Surrogate-model predictions

According to ML-estimated r²SCAN+rVV10, a hexagonal Zr5Si3(10-11)/tetragonal Ta2Ni(101) stack has a work of separation of 4.34 J m⁻².
According to ML-estimated r²SCAN+rVV10, an α-Ta(100)/tetragonal CuAu(001) stack has a work of separation of 4.33 J m⁻².
According to ML-estimated r²SCAN+rVV10, Pm-3m TbHg(110) on F-43m TaRuSb(110) (remark: this method failed a lab check: work of separation) has a work of separation of 2.63 J m⁻².
According to ML-estimated r²SCAN+rVV10, a tetragonal CuAl2(211)/hexagonal Hf5Al3N(10-11) stack has a work of separation of 3.16 J m⁻².